Learned estimates of DFT results for materials that may not exist (not calculations).

With ML-r2SCAN with HSE06 band edges, we obtain for a ZrGa contact to AlN(10-10) (remark: this method failed a lab check) a Schottky barrier to the conduction band of 2.51 eV.
With ML-r2SCAN with HSE06 band edges, we obtain for a TiCu2Al contact to BAs(110) (remark: this method failed a lab check) a Schottky barrier to the conduction band of 1.42 eV.
Calculations on a MoN contact to SiGe(001) with ML-r2SCAN with HSE06 band edges (remark: this method failed a lab check) yield a Schottky barrier to the conduction band of 0.76 eV.
Calculations on an IrSn2 contact to 3C-SiC(001) with ML-r2SCAN with HSE06 band edges (remark: this method failed a lab check) yield a Schottky barrier to the conduction band of 0.75 eV.
Calculations on a TaGe2 contact to InAlP2(110) with ML-r2SCAN with HSE06 band edges (remark: this method failed a lab check) yield a Schottky barrier to the conduction band of 1.06 eV.
With ML-r2SCAN with HSE06 band edges, we obtain for RuZn3 on InAlP2(001) (remark: this method failed a lab check) a Schottky barrier to the conduction band of 1.06 eV.
With ML-r2SCAN with HSE06 band edges, we obtain for a Sn contact to F-terminated diamond(110) (remark: this method failed a lab check) a Schottky barrier to the conduction band of 0.89 eV.
Calculations on a La2Ni3 contact to GaN(0001) with ML-r2SCAN with HSE06 band edges (remark: this method failed a lab check) yield a Schottky barrier to the conduction band of 0.61 eV.
With ML-r2SCAN with HSE06 band edges, we obtain for ErZn12 on AlGaAs2(001) (remark: this method failed a lab check; 4f levels left out) a Schottky barrier to the conduction band of 0.77 eV.
Calculations on a RuAl contact to CdZnTe2(001) with ML-r2SCAN with HSE06 band edges (remark: this method failed a lab check) yield a Schottky barrier to the conduction band of 0.87 eV.
Calculations on a MoN contact to β-Ga2O3(010) with ML-r2SCAN with HSE06 band edges (remark: this method failed a lab check) yield a Schottky barrier to the conduction band of 0.34 eV.
With ML-r2SCAN with HSE06 band edges, we obtain for a LuSi contact to CdS(0001) (remark: this method failed a lab check) a Schottky barrier to the conduction band of -0.38 eV.
With ML-r2SCAN with HSE06 band edges, we obtain for a NiSi contact to F-terminated diamond(001) (remark: this method failed a lab check) a Schottky barrier to the conduction band of 1.58 eV.
With ML-r2SCAN with HSE06 band edges, we obtain for La3In on CdZnTe2(001) (remark: this method failed a lab check) a Schottky barrier to the conduction band of 0.02 eV.
Calculations on IrSn2 on Si(110), with segregated Al with ML-r2SCAN with HSE06 band edges (remark: this method failed a lab check) yield a Schottky barrier to the conduction band of 0.66 eV.
With ML-r2SCAN with HSE06 band edges, we obtain for a Pt2Sn3 contact to H-terminated diamond(111) (remark: this method failed a lab check) a Schottky barrier to the conduction band of 4.79 eV.
Calculations on an AuSn contact to ZnS(001) with ML-r2SCAN with HSE06 band edges (remark: this method failed a lab check) yield a Schottky barrier to the conduction band of 1.55 eV.
Calculations on a NiAs contact to 4H-SiC(0001) with ML-r2SCAN with HSE06 band edges (remark: this method failed a lab check) yield a Schottky barrier to the conduction band of 1.15 eV.
Calculations on a Ru2Si contact to c-BN(110) with ML-r2SCAN with HSE06 band edges (remark: this method failed a lab check) yield a Schottky barrier to the conduction band of 3.02 eV.
With ML-r2SCAN with HSE06 band edges, we obtain for MoIr on GaP(001) (remark: this method failed a lab check) a Schottky barrier to the conduction band of 1.14 eV.
Calculations on a HfB2 contact to H-terminated diamond(001) with ML-r2SCAN with HSE06 band edges (remark: this method failed a lab check) yield a Schottky barrier to the conduction band of 4.87 eV.
Calculations on a Sc3FeC4 contact to c-BN(001) with ML-r2SCAN with HSE06 band edges (remark: this method failed a lab check) yield a Schottky barrier to the conduction band of 3.18 eV.
Calculations on a NiAs contact to H-terminated diamond(001) with ML-r2SCAN with HSE06 band edges (remark: this method failed a lab check) yield a Schottky barrier to the conduction band of 4.91 eV.
Calculations on a Ho contact to 4H-SiC(0001) with ML-r2SCAN with HSE06 band edges (remark: this method failed a lab check; 4f levels left out) yield a Schottky barrier to the conduction band of 1.18 eV.